{"compound": "Ca5Sb3 on ZnO(10-10)", "method": "ML-r2SCAN", "interface energy per unit area [J/m^2]": -1.7}
{"compound": "Er₅Si₃/Si(100) Schottky junction, with interfacial Ge", "method": "ML-r2SCAN", "interface energy per unit area [J/m^2]": 0.5}
{"compound": "BaSi/Ga₂AsP(001) Schottky junction", "method": "ML-r2SCAN", "interface energy per unit area [J/m^2]": -0.5}
{"compound": "Pt₃Sn/InAlP₂(001) Schottky junction", "method": "ML-r2SCAN", "interface energy per unit area [J/m^2]": 0.1}
{"compound": "Y₃Au₂/Si(110) Schottky junction", "method": "ML-r2SCAN", "interface energy per unit area [J/m^2]": -0.2}
{"compound": "Er2Pt on H-terminated diamond(001)", "method": "ML-r2SCAN", "interface energy per unit area [J/m^2]": 1.3}
{"compound": "Hf₂Ni/N-terminated diamond(100) Schottky junction", "method": "ML-r2SCAN", "interface energy per unit area [J/m^2]": 1.3}
{"compound": "VIr₃/Cd₂SeTe(110) Schottky junction", "method": "ML-r2SCAN", "interface energy per unit area [J/m^2]": 1.6}
{"compound": "NiGa/InGaP₂(110) Schottky junction", "method": "ML-r2SCAN", "interface energy per unit area [J/m^2]": 0.8}
{"compound": "VNi₂Ga/β-Ga₂O₃(100) Schottky junction", "method": "ML-r2SCAN", "interface energy per unit area [J/m^2]": 1.4}
{"compound": "TiAl₃/AlP(001) Schottky junction", "method": "ML-r2SCAN", "interface energy per unit area [J/m^2]": 1.1}
{"compound": "K/GaN(10-10) Schottky junction", "method": "ML-r2SCAN", "interface energy per unit area [J/m^2]": 1.5}